Estimates from a network trained on simulations (not simulated directly)

We ran ML-r2SCAN+rVV10 on Sr5As2S2 (R-3m) (temperature: 300) and found that its mean lattice thermal conductivity with one isotope of each element at 300 K by the Boltzmann equation in r2SCAN is 2.2 W/(m K).
We ran ML-DFT-r2SCAN on BiPO4 (C2/c) (at 300 K) and found that its isotopically pure lattice thermal conductivity is 2.8 W/(m K).
We ran ML-DFT-r2SCAN on Sc₃V₂B₃O₁₄ (#13) (temperature: 300) and found that its mean lattice thermal conductivity with one isotope of each element at 300 K by the Boltzmann equation in r2SCAN is 4 W/(m K).
When Ba₂SnWO₆ (#148) (at 300 K) is calculated with ML-DFT-r2SCAN, the isotopically pure lattice thermal conductivity is 1.4 W/(m K).
When Co₂MnTeO₆ (#15) (at 300 K) is calculated with ML-r2SCAN+U, the isotopically pure lattice thermal conductivity is 8 W/(m K).
When LaGaTeO₆ (#163) is calculated with ML-r2SCAN+rVV10, the mean lattice thermal conductivity with one isotope of each element at 300 K by the Boltzmann equation in r2SCAN is 7 W/(m K).
When Cu4HfSe4 (I-42m) is calculated with ML-r2SCAN+D4, the mean lattice thermal conductivity with one isotope of each element at 300 K by the Boltzmann equation in r2SCAN is 2.3 W/(m K).
When NaGaSi2O6 (C2/c) is calculated with ML-DFT-r2SCAN, the mean lattice thermal conductivity with one isotope of each element at 300 K by the Boltzmann equation in r2SCAN is 7 W/(m K).
When FrAlF₄·2H₂O (#15) (at 300 K) is calculated with ML-DFT-r2SCAN, the isotopically pure lattice thermal conductivity is 1.3 W/(m K).
When Cs2Mn2GeS4 (Fddd) (at 300 K) is calculated with ML-r2SCAN+rVV10, the isotopically pure lattice thermal conductivity is 0.8 W/(m K).
When Ni₂GaAlS₅ (#164) (at 300 K) is calculated with ML-DFT-r2SCAN, the isotopically pure lattice thermal conductivity is 11 W/(m K).
When Si₂BAs (#122) is calculated with ML-DFT-r2SCAN, the mean lattice thermal conductivity with one isotope of each element at 300 K by the Boltzmann equation in r2SCAN is 104 W/(m K).